# A fitted model's guesses for real and hypothetical materials (not simulated directly)

Al5 Nb6 Ti1 (Immm, #71)
functional: ML-r²SCAN
ω$_p$: 3.84 eV

Cs2 In2 P4 Si1 (R3m, #160), (10$\bar{1}$7) slab
functional: ML-r²SCAN
surface energy σ: 0.32 J/m2

Ca4 Cd6 Ir3 O21 Pt1 (P2$_1$/c, #14)
functional: ML-HSE06
estimated E$_g$: 1.40 eV

Si-doped ZrO$_2$ glass (16 cation % Si)
functional: ML-r2SCAN+rVV10
remark: a learned potential made the glass
elastic modulus: 127 GPa

Ge6 In1 La4 Pd4 Pt4 Sb1 (Amm2, #38)
functional: ML-r²SCAN
ω$_p$: 3.65 eV

P-62m CaP(10-10) on Fm-3m CaTe(100)
functional: ML-r2SCAN+rVV10 with HSE06 band edges
barrier height for holes going from CaP to CaTe: 0.85 eV

lanthanum in nickel at 450 K
functional: ML-r²SCAN
grain boundary segregation free energy: -2.20 eV

Ag (110)–ML ZrS$_2$ interface
functional: ML-r2SCAN+rVV10 with HSE06 band edges
remark: this method failed a lab check
n-SBH: 0.29 eV

MgS$_{0.3125}$Se$_{0.6875}$–In$_{0.4375}$Ga$_{0.5625}$As heterointerface, pseudomorphic on Al$_{0.25}$Ga$_{0.75}$As(001)
functional: ML-HSE06 + SOC
remark: this method failed a lab check
barrier height for electrons going from MgS$_{0.3125}$Se$_{0.6875}$ to In$_{0.4375}$Ga$_{0.5625}$As: -0.80 eV

Nb1 Si6 Ta2 (C222, #21)
functional: ML-r²SCAN
estimated E$_g$: 0.00 eV

amorphous Ta0.9Al0.1O2.4 on SiGe
functional: ML-r2SCAN with hybrid band edges
remark: a learned potential made the glass; this method failed a lab check
barrier height for electrons going from SiGe to Ta$_{0.9}$Al$_{0.1}$O$_{2.4}$: 0.98 eV

P6/mmm VB2(10-11) on P-4m2 InGaAs2(100) [zincblende (110)]
functional: ML-r2SCAN+rVV10 with HSE06 band edges
remark: this method failed a lab check
n-SBH: -0.25 eV

Ca1 Fe1 H8 Mg2 (P$\bar{3}$m1, #164)
functional: ML-r²SCAN
low-frequency dielectric constant: 12.8

Cu3 O5 Ra2 (Immm, #71)
functional: ML-r²SCAN
estimated E$_g$: 0.07 eV

Ba3Au3O (C2/m), neutral O vacancy, O-rich
functional: ML-r²SCAN
ΔE$_f$: 4.73 eV

Cmce KO (110) on R$\bar{3}$m SrZrN$_2$ (10$\bar{1}$4)
functional: ML-r2SCAN+rVV10 with HSE06 band edges
barrier height for holes going from KO to SrZrN$_2$: -1.88 eV

B6 Os8 Y3 (Fmmm, #69)
functional: ML-r²SCAN
ω$_p$: 2.86 eV

I4/mmm Cs$_2$HgO$_2$ (101)/C2/c Bi$_2$Se$_3$O$_{10}$ (100) stack
functional: ML-r2SCAN+rVV10
remark: this method failed a lab check
W$_{sep}$: 0.35 J/m2

HfZr7Sc3CN7 (Cmc21), (100) surface
functional: ML-r2SCAN+rVV10
surface energy σ: 1.97 J/m2

Pna2$_1$ MgGeN$_2$ (010)/R$\bar{3}$c InF$_3$ (10$\bar{1}$4) stack
functional: ML-r2SCAN+rVV10
remark: this method failed a lab check
W$_{sep}$: 2.20 J/m2

IGTO glass (Sn:In:Ga = 43:38:19)
functional: ML-r²SCAN
remark: a learned potential made the glass
low-frequency dielectric constant: 14.8

Fm$\bar{3}$m KCl (100)/F$\bar{4}$3m BeSe (110) stack
functional: ML-r2SCAN+rVV10
remark: this method failed a lab check
W$_{sep}$: 0.15 J/m2

Ni1 Pt4 Sb3 Sr2 (P$\bar{4}$m2, #115)
functional: ML-r²SCAN
estimated E$_g$: 0.00 eV

Ag1 Au1 Pt4 (P3m1, #156)
functional: ML-r²SCAN
formation energy per atom: -0.01 eV atom⁻¹

AuAl$_2$ (111)–ML BiOCl interface
functional: ML-r2SCAN+rVV10
energy per unit area to separate the interface into unrelaxed slabs: 0.35 J/m2

GdBi2O4I (P4/mmm)
functional: ML-r²SCAN
optical permittivity ε$_{opt}$: 6.07

LiMnGaSe3 (Pm-3n)
functional: ML-r²SCAN
formation energy per atom: -0.91 eV atom⁻¹

VMn2Pd5 (Pnma)
functional: ML-r²SCAN
ω$_p$: 2.83 eV

N1 Pt1 Ti2 (P$\bar{3}$m1, #164), (10$\bar{1}$4) slab
functional: ML-r²SCAN
electron work function: 3.70 eV

ordered Mg$_{0.75}$Zn$_{0.25}$O (P$\bar{4}$3m, #215), Al$_\text{Mg}$
functional: ML-HSE06
remark: further charges may be stable
trap level E$_t$ − E$_v$ (1+/0): 4.37 eV

As2 O5 (Cmcm, #63)
functional: ML-r2SCAN and r2SCAN+rVV10
optical permittivity ε$_{opt}$: 3.45

Ga (010)–ML MoSi$_2$N$_4$ interface
functional: ML-r2SCAN+rVV10
energy per unit area to separate the interface into unrelaxed slabs: 0.25 J/m2